Machine-learning estimates, not calculations

According to ML-r²SCAN+rVV10, P4/nmm BiOBr(001) on R-3c ScBO3(10-14) has a W_sep of 0.32 J/m^2.

According to ML-r²SCAN+rVV10, Cr (111)/fcc Co (111) has a W_sep of 4.35 J/m^2.

At the ML-r²SCAN+rVV10 level, CuAl2 (211)/Ag2F (01-11) shows a W_sep of 2.17 J/m^2.

According to ML-r²SCAN+rVV10, I4/mcm Cr5B3(101) on Pm-3m TiRu(110) has a W_sep of 5.07 J/m^2.

At the ML-r²SCAN+rVV10 level, ZrMo2 (111)/GaF3 (01-12) (remark: this method failed a lab check: work of separation) shows a W_sep of 2.63 J/m^2.

According to ML-r²SCAN+rVV10, BiOBr (001)/InI (111) has a W_sep of 0.25 J/m^2.

At the ML-r²SCAN+rVV10 level, TaNi3 (001)/Ni3B (001) shows a W_sep of 4.88 J/m^2.

At the ML-r²SCAN+rVV10 level, Fm-3m Ni(100) on C2/m Sr2Ru3O10(10-1) shows a W_sep of 3.12 J/m^2.